Estimates for ideal, clean interfaces

P63/mcm Zr5Al3C(10-10) on P4mm BaTiO3(110) by estimated r2SCAN+rVV10 (remark: this method failed a lab check: work of separation) => work of separation 1.9 J/m²
kagome CoSn (0001)/tetragonal Nb₅Te₄ (110) interface by estimated r2SCAN+rVV10 => work of separation 1.67 J/m²
hexagonal YCu₅ (0001)/monoclinic In₂Ge₂O₇ (010) interface by estimated r2SCAN+rVV10 (remark: this method failed a lab check: work of separation) => work of separation 2.66 J/m²
trigonal TiSe₂ (0001)/cubic GeTe (100) interface by estimated r2SCAN+rVV10 (remark: this method failed a lab check: work of separation) => work of separation 0.33 J/m²
hexagonal BaAg₅ (0001)/rhombohedral CdCl₂ (0001) interface by estimated r2SCAN+rVV10 (remark: this method failed a lab check: work of separation) => work of separation 0.46 J/m²
cubic Nb₃Pt (110)/monoclinic BaBiO₃ (101̄) interface by estimated r2SCAN+rVV10 (remark: this method failed a lab check: work of separation) => work of separation 4.16 J/m²
cubic NdB₆ (111)/tetragonal AgAlSe₂ (103) interface by estimated r2SCAN+rVV10 (remark: this method failed a lab check: work of separation) => work of separation 0.88 J/m²
P63/mmc Cd(10-10) on Im-3m Li(110) by estimated r2SCAN+rVV10 => work of separation 1.47 J/m²
hexagonal Ti₃Se₄ (101̄0)/rock-salt LaBi (100) interface by estimated r2SCAN+rVV10 => work of separation 1.14 J/m²
hexagonal Pt₂Ge (101̄0)/tetragonal Hf₃Si₂ (100) interface by estimated r2SCAN+rVV10 => work of separation 5.28 J/m²
cubic LaSb (100)/hexagonal SrAgP (0001) interface by estimated r2SCAN+rVV10 (remark: this method failed a lab check: work of separation) => work of separation 0.92 J/m²
cubic TaN (100)/fcc Co (110) interface by estimated r2SCAN+rVV10 => work of separation 2.57 J/m²
hexagonal TiB₂ (101̄1)/hexagonal MnSb (101̄0) interface by estimated r2SCAN+rVV10 => work of separation 2.19 J/m²
tetragonal MnPd (110)/cubic LaH₂ (110) interface by estimated r2SCAN+rVV10 => work of separation 1.91 J/m²
Pca21 ZrO2(100) on Pbca HfO2(010) by estimated r2SCAN+rVV10 => work of separation 3.62 J/m²
NaCl-type ThGe (100)/tetragonal Hf₅Te₄ (110) interface by estimated r2SCAN+rVV10 => work of separation 1.22 J/m²
B2 HoMg (110)/cubic NaBr (100) interface by estimated r2SCAN+rVV10 (remark: this method failed a lab check: work of separation) => work of separation 0.38 J/m²
cubic YPd₃ (111)/orthorhombic Ag₃Sn (100) interface by estimated r2SCAN+rVV10 => work of separation 2.69 J/m²
Pmmn Ag3Sn(001) on Ccce AuSn4(001) by estimated r2SCAN+rVV10 => work of separation 1.09 J/m²
C15 ZrW₂ (100)/cubic Nb₃Sn (100) interface by estimated r2SCAN+rVV10 => work of separation 5.64 J/m²
Fm-3m VH2(110) on P4/mbm V3B2(201) by estimated r2SCAN+rVV10 => work of separation 4.31 J/m²
β-W (100)/trigonal Nd₂O₂S (0001) interface by estimated r2SCAN+rVV10 (remark: this method failed a lab check: work of separation) => work of separation 2.07 J/m²
L12 VIr₃ (110)/cubic LaNi₂ (100) interface by estimated r2SCAN+rVV10 => work of separation 4.09 J/m²
cubic Dy₂O₃ (110)/antifluorite K₂S (110) interface by estimated r2SCAN+rVV10 => work of separation 0.98 J/m²
R-3 ZnPtF6(01-12) on Cmc21 Si2N2O(100) by estimated r2SCAN+rVV10 => work of separation 2.54 J/m²
CaCu5-type YCo₅ (112̄1)/cubic LaMg (100) interface by estimated r2SCAN+rVV10 => work of separation 2.87 J/m²
Cmcm YGe3(021) on Im-3m Fe(110) by estimated r2SCAN+rVV10 => work of separation 3.09 J/m²
hexagonal Nb₂AlC (0001)/cubic Li₂Te (111) interface by estimated r2SCAN+rVV10 (remark: this method failed a lab check: work of separation) => work of separation 1.2 J/m²
cubic FeRh (100)/fcc Cu (100) interface by estimated r2SCAN+rVV10 => work of separation 3.4 J/m²
R-3c TeO3(01-12) on Pmc21 AlInN2(010) [wurtzite (10-10)] by estimated r2SCAN+rVV10 => work of separation 2.34 J/m²
PdSi (011)–Mo (110) interface by estimated r2SCAN+rVV10 (remark: this method has passed no lab check, and failed one on pairs that react) => work of separation 3.78 J/m²
cubic BeSe (110)/cubic SrCl₂ (110) interface by estimated r2SCAN+rVV10 => work of separation 0.5 J/m²